Machine-learning estimates, not calculations

crystal & theory & remark & result \\
\hline
Y (0001)/V-terminated SrVO₃ (001) & ML-estimated r2SCAN+rVV10 & this method has passed no lab check, and failed one on pairs that react & interface separation energy 3.37 J/m2 \\
InSb (110) covered by TaIr₃ (110) & ML-estimated r2SCAN+rVV10 & this method failed a lab check: work of separation & work of separation per unit area 3.05 J/m2 \\
BaTiF₆ (011̄2) covered by tetragonal MoO₂ (100) & ML-estimated r2SCAN+rVV10 & this method failed a lab check: work of separation & work of separation per unit area 0.64 J/m2 \\
Pnma Pd3B(001) on Fm-3m ZrB12(100) & ML-estimated r2SCAN+rVV10 & - & work of separation per unit area 3.27 J/m2 \\
LaPb₃ (100) covered by Ca (111) & ML-estimated r2SCAN+rVV10 & - & work of separation per unit area 1.58 J/m2 \\
KYS₂ (101̄4) covered by BaHfN₂ (001) & ML-estimated r2SCAN+rVV10 & - & work of separation per unit area 1.13 J/m2 \\
AgScO₂ (0001) covered by CuS (0001) & ML-estimated r2SCAN+rVV10 & this method failed a lab check: work of separation & work of separation per unit area 1.32 J/m2 \\
CdAs₂O₆ (101̄2) covered by PaN (100) & ML-estimated r2SCAN+rVV10 & this method failed a lab check: work of separation & work of separation per unit area 3.97 J/m2 \\
LaCd (100) covered by Pd₁₃Te₃ (100) & ML-estimated r2SCAN+rVV10 & - & work of separation per unit area 3.76 J/m2 \\
cubic GeTe (100) covered by Nb₄N₅ (100) & ML-estimated r2SCAN+rVV10 & this method failed a lab check: work of separation & work of separation per unit area 1.17 J/m2 \\
Im-3m Na(111) on Pm-3n Mo3Si(111) & ML-estimated r2SCAN+rVV10 & - & work of separation per unit area 1.41 J/m2 \\
Cmcm TaB(010) on Fm-3m Yb(111) & ML-estimated r2SCAN+rVV10 & - & work of separation per unit area 3.03 J/m2 \\
I4/mcm CuAl2(211) on P6/mmm ThNi2(10-11) & ML-estimated r2SCAN+rVV10 & - & work of separation per unit area 3.02 J/m2 \\
TaSb₂ (201̄) covered by Au (111) & ML-estimated r2SCAN+rVV10 & - & work of separation per unit area 1.6 J/m2 \\
Tl₂PtCl₆ (111) covered by ZrH₂ (101) & ML-estimated r2SCAN+rVV10 & this method failed a lab check: work of separation & work of separation per unit area 1.41 J/m2 \\
Na (110)/Al-terminated Ta₂AlC (0001) & ML-estimated r2SCAN+rVV10 & this method has passed no lab check, and failed one on pairs that react & interface separation energy 1.16 J/m2 \\
HfS₃ (001) covered by Cu₂O (110) & ML-estimated r2SCAN+rVV10 & - & work of separation per unit area 0.79 J/m2 \\
ZrS (001) covered by PtSi (100) & ML-estimated r2SCAN+rVV10 & - & work of separation per unit area 1.72 J/m2 \\
YPd₃ (110) covered by Cr₂AlC (101̄0) & ML-estimated r2SCAN+rVV10 & - & work of separation per unit area 2.63 J/m2 \\
ScAs (100) covered by α-W (111) & ML-estimated r2SCAN+rVV10 & - & work of separation per unit area 2.64 J/m2 \\
Pm-3m ErMg(100) on Fd-3m SrPd2(110) & ML-estimated r2SCAN+rVV10 & - & work of separation per unit area 3.04 J/m2 \\
Ag₂O₃ (010) covered by HfC (100) & ML-estimated r2SCAN+rVV10 & this method failed a lab check: work of separation & work of separation per unit area 5.52 J/m2 \\
P63/mmc Ru(0001) on R-3m RbHoS2(0001) & ML-estimated r2SCAN+rVV10 & this method failed a lab check: work of separation & work of separation per unit area 0.38 J/m2 \\
La (111)/MoO₃ (100) & ML-estimated r2SCAN+rVV10 & this method failed a lab check: a work of adhesion's change between two substrates & interface separation energy 4.78 J/m2 \\
KCuO₂ (110) covered by RuB₂ (110) & ML-estimated r2SCAN+rVV10 & this method failed a lab check: work of separation & work of separation per unit area 1.2 J/m2 \\
YAg (100) covered by W₅Si₃ (101) & ML-estimated r2SCAN+rVV10 & - & work of separation per unit area 3.73 J/m2 \\
SrZrN₂ (101̄4) covered by Ta (111) & ML-estimated r2SCAN+rVV10 & this method failed a lab check: work of separation & work of separation per unit area 2.15 J/m2 \\
Ti₃O (101̄0) covered by Ti₃AlC₂ (0001) & ML-estimated r2SCAN+rVV10 & - & work of separation per unit area 3.44 J/m2 \\
Cmcm HfSi2(010) on R-3m KPrO2(10-14) & ML-estimated r2SCAN+rVV10 & this method failed a lab check: work of separation & work of separation per unit area 1.67 J/m2 \\
Y (0001)/Ti-terminated CaTiO₃ (010) & ML-estimated r2SCAN+rVV10 & this method failed a lab check: a work of adhesion's change between two substrates & interface separation energy 2.69 J/m2 \\
LiB₃O₅ (100) covered by rhombohedral LaAlO₃ (112̄0) & ML-estimated r2SCAN+rVV10 & - & work of separation per unit area 1.85 J/m2 \\
ZrTe (112̄0) covered by Cu₃Al (001) & ML-estimated r2SCAN+rVV10 & - & work of separation per unit area 1.8 J/m2 \\